Estimates from a network trained on simulations for possibly hypothetical materials (not simulated directly).

crystal; space group; theory; result
MgNiO₄Pt; Imma; ML-r2SCAN; r2SCAN gap without the coupling 1.06 eV
Sr2Ir4GeSe3; P-4m2; ML-r2SCAN; estimated band gap with spin-orbit coupling 0.00 eV